formula; method; remark; work of separation W_sep [J/m2]
Ir(111) on TiSi-ended Ti5Si3(0001) (Mn5Si3 structure); ML-r2SCAN+rVV10; this method failed a lab check; 5.00
interface between Pt(001) and ZrC(001) (rock salt type); ML-r2SCAN+rVV10; this method failed a lab check; 3.69
interface between RuAl(110) and Pd-terminated PdCoO2(0001) (delafossite type); ML-r2SCAN+rVV10; this method failed a lab check; 4.90
interface between La(111) and LiGaO2(010) (β-NaFeO2 type); ML-r2SCAN+rVV10; this method failed a lab check; 2.28
Al(111) on Ta-ended Ta2B(001) (CuAl2 structure); ML-r2SCAN+rVV10; this method failed a lab check; 3.84
Ir(111) on YTaO4(−111) (M′-fergusonite structure); ML-r2SCAN+rVV10; this method failed a lab check; 1.18
interface between Cu3Au(111) and Ni2Si(210) (Co2Si type); ML-r2SCAN+rVV10; this method failed a lab check; 3.16
Sb(0001) on YF3(001) (β-YF3 structure); ML-r2SCAN+rVV10; this method failed a lab check; 0.30
Re(0001) on HfO2(001) (tetragonal zirconia structure); ML-r2SCAN+rVV10; this method failed a lab check; 1.56
interface between Co(0001) and Ta-terminated Ta2N(10−11) (ε-Fe2N type); ML-r2SCAN+rVV10; this method failed a lab check; 4.69
interface between Ta(110) and MoN(0001) (δ-MoN type); ML-r2SCAN+rVV10; this method failed a lab check; 5.54
Ni(001) on IrO2(110) (rutile structure); ML-r2SCAN+rVV10; this method failed a lab check; 3.12
interface between Ag(111) and BaF2(111) (fluorite type); ML-r2SCAN+rVV10; this method failed a lab check; 0.42
interface between Al(001) and LaPO4(001) (monazite type); ML-r2SCAN+rVV10; this method failed a lab check; 0.63
interface between CoAl(110) and NbO(110) (niobium monoxide type); ML-r2SCAN+rVV10; this method failed a lab check; 3.03
interface between Pt3Sn(111) and TiB(210) (FeB type); ML-r2SCAN+rVV10; this method failed a lab check; 3.98